Surrogate-model predictions

ML-estimated r2SCAN+rVV10 run on Pnma NaMgF3(010) on Cmcm KCuO2(010) finished: W_sep = 0.2 J/m²
ML-estimated r2SCAN+rVV10 run on cubic ErSb (100)/fcc Cu (110) interface finished: W_sep = 1.9 J/m²
ML-estimated r2SCAN+rVV10 run on Pm-3m LuMg(100) on Fd-3m Ti2C(100) finished: W_sep = 2.3 J/m²
ML-estimated r2SCAN+rVV10 run on cubic Laves phase NdMg2 (110)/monoclinic CoGe (100) interface finished: W_sep = 2.9 J/m²
ML-estimated r2SCAN+rVV10 run on cubic PbTiO3 (100)/tetragonal La2O2Te (102) interface finished: W_sep = 1.6 J/m²
ML-estimated r2SCAN+rVV10 run on face-centered cubic Pd (110)/hexagonal LaCu2 (0001) interface finished: W_sep = 4.2 J/m²
ML-estimated r2SCAN+rVV10 run on CsCl-type TbMg (110)/C49 ZrSi2 (021) interface finished: W_sep = 2.5 J/m²
ML-estimated r2SCAN+rVV10 run on A-Nd2O3 (0001)/hexagonal ZnS (0001)A interface finished: W_sep = 1 J/m²
ML-estimated r2SCAN+rVV10 run on cubic Laves phase MgCu2 (111)/α-GaF3 (0001) interface (remark: this method failed a lab check: work of separation) finished: W_sep = 3.4 J/m²
ML-estimated r2SCAN+rVV10 run on cubic Laves phase LuIr2 (111)/ilmenite-type CaSnO3 (01-12) interface (remark: this method failed a lab check: work of separation) finished: W_sep = 2.3 J/m²
ML-estimated r2SCAN+rVV10 run on t-ZrO2 (001)/cubic Ge (111) interface finished: W_sep = 0.8 J/m²
ML-estimated r2SCAN+rVV10 run on Fm-3m Cu(111) on P42/ncm AuBr(001) (remark: this method failed a lab check: work of separation) finished: W_sep = 0.5 J/m²
ML-estimated r2SCAN+rVV10 run on tetragonal BAsO4 (100)/orthorhombic Ag2SiO3 (001) interface finished: W_sep = 1.7 J/m²
ML-estimated r2SCAN+rVV10 run on Fm-3m ScS(100) on I4/mmm Y2BiO2(001) finished: W_sep = 1.5 J/m²
ML-estimated r2SCAN+rVV10 run on P63/mmc La(0001) on Pm-3m MgPd(100) finished: W_sep = 3.2 J/m²
ML-estimated r2SCAN+rVV10 run on simple cubic Po (100)/Cu3Au-type NbIr3 (100) interface finished: W_sep = 2.6 J/m²